ML estimates for materials that may not exist.

crystal  space group  system  method  remark  result
In0.125Al0.6875Ga0.1875N/GaN on In0.125Ga0.875N(0001)  -  -  ML-HSE06 + spin-orbit coupling  this method failed a lab check  conduction-band offset (GaN minus In₀.₁₂₅Al₀.₆₈₇₅Ga₀.₁₈₇₅N) -0.43 eV
CaHfAl11Cu2Ru6  C2/m  (40-1) surface  ML-r2SCAN  -  surface energy per unit area 1.82 J m-2